Predictions of a model fitted to DFT for known or invented materials (not first-principles results)

ML-r2SCAN+rVV10 with HSE06 band edges predicts that a film of BaS3(101) (P-421m) on Bi2Se3O10(11-1) (C2/c) has a valence band offset ΔEv (positive if lower in Bi2Se3O10) of 2.36 eV.

ML-DFT-r2SCAN predicts that Ga5Ni5Sb (space group P3m1, #156) has an estimated band-gap energy of 0.00 eV.

ML-r2SCAN+rVV10 predicts that a TlF(001) (Pbcm)/PbTi3O7(100) (P21/m) stack (remark: this method failed a lab check) has a work of separation of 0.62 J/m².

ML-r2SCAN+rVV10 gives CuGeSi3As3 (space group Pmn21) a formation energy from the elements of -0.06 eV per atom.

ML-DFT-r2SCAN gives Rh2Si on Ga2AsSb(001) a γ_int of 0.80 J/m².

ML-DFT-r2SCAN gives the crystalline TaNi/ZrO2 interface (remark: a learned potential made the glass) an unrelaxed work of separation of 3.66 J/m².

ML-DFT-HSE06 gives a lithium-for-zinc substitution in Zn3WN4 (space group Pmn21, #31) (remark: further charges may be stable) an ε(0/−) − Ev of 0.18 eV.

ML-DFT-r2SCAN gives the interchange of one Ga atom and one Nb atom in Nb10Ga6C (space group P-31m, #162) (charge: 0) a site-exchange energy for two neighboring atoms of 2.84 eV.

an ML model of the study of adsorption in HSE06 (starting from r2SCAN's structures) gives BaCaZr2O6(101) (space group P4/mmm, #123) a HSE06 adsorption energy of CO of -0.57 eV.

ML-r2SCAN with HSE06 band edges gives a magnesium-for-gallium substitution in NaLaGa4S8 (space group Fddd, #70) (at the defect's most favorable μ limit) (remark: further charges may be stable) a midgap formation energy of 0.54 eV.

ML-DFT-r2SCAN gives La2Y4Th2Sc4Zn4C5 (space group I4/mmm, #139) an estimated band-gap energy of 0.00 eV.

ML-r2SCAN with HSE06 band edges gives a magnesium-for-scandium substitution in Sr2ScGaO5 (space group Ima2, #46) (at the defect's most favorable μ limit) (remark: further charges may be stable) a midgap formation energy of -0.48 eV.